Crystal, Symmetry, Method, RPBE adsorption energy of H [eV]
(111) V23Y6 surface, Fm-3m, ML-RPBE, -0.91